Bi2O2Se3Sr2 [C2/m], Mg-for-Sr substitution / ML-DD-RSH-CAM (remark: further charges may be stable) / trap level E_t − E_v (0/−) 1.73 eV
MgBe5AlN5 (magnesium beryllium aluminum nitride) [P-1], Li-for-Be substitution / ML-hybrid DFT (HSE06) (remark: further charges may be stable) / trap level E_t − E_v (0/−) 0.43 eV
Cu2Th3S7 (copper thorium sulfide) [P1], Cu vacancy / ML-r2SCAN+rVV10 with HSE06 band edges (remark: further charges may be stable) / trap level E_t − E_v (0/−) 0.11 eV
hafnia [Pnma], Nb-for-Hf substitution / ML-hybrid DFT (HSE06) (remark: further charges may be stable) / trap level E_t − E_v (0/−) 4.15 eV
As2RaS6 [P-31m], S vacancy / ML-hybrid DFT (HSE06) (remark: further charges may be stable) / trap level E_t − E_v (0/−) 1.35 eV
SrAl4S7 (strontium aluminum sulfide) [Pmn21], S antisite on the Al site / ML-r2SCAN+rVV10 with HSE06 band edges (remark: further charges may be stable) / trap level E_t − E_v (0/−) 1.52 eV
barium tetragermanate [P-6c2], Ge vacancy / ML-r2SCAN with HSE06 band edges (remark: further charges may be stable) / trap level E_t − E_v (0/−) 2.55 eV
Ag2ScInTe4 [I-4], Ag on Te's site / ML-r2SCAN with HSE06 band edges (remark: further charges may be stable) / trap level E_t − E_v (0/−) 1.18 eV
InP [F-43m], Ni on In's site / ML-DD-RSH-CAM (remark: further charges may be stable) / trap level E_t − E_v (0/−) 0.43 eV
LiAuF4 [C2/c], F vacancy / ML-DD-RSH-CAM (remark: further charges may be stable) / trap level E_t − E_v (0/−) 6.77 eV
CsRbTlSb (cesium rubidium thallium antimonide) [Imm2], H in an interstitial position / ML-DD-RSH-CAM (remark: further charges may be stable) / trap level E_t − E_v (0/−) 0.78 eV
Ag3AsSe4 [Pmn21], P-for-Se substitution / ML-hybrid DFT (HSE06) (remark: further charges may be stable) / trap level E_t − E_v (0/−) 0.48 eV
Cu2CdSiSeS3 [Cm], Li on Cd's site / ML-hybrid DFT (HSE06) (remark: further charges may be stable) / trap level E_t − E_v (0/−) 0.09 eV
Li2MgThS4 (lithium magnesium thorium sulfide) [I-42m], native Li interstitial / ML-r2SCAN with HSE06 band edges (remark: further charges may be stable) / trap level E_t − E_v (0/−) 3.30 eV
ZnAl2SiN4 [I-42m], C on N's site / ML-DD-RSH-CAM (remark: further charges may be stable) / trap level E_t − E_v (0/−) 2.60 eV
AgMg2GaS4 (silver magnesium gallium sulfide) [I-42m], Ni-for-Mg substitution / ML-r2SCAN with HSE06 band edges (remark: further charges may be stable) / trap level E_t − E_v (0/−) 2.48 eV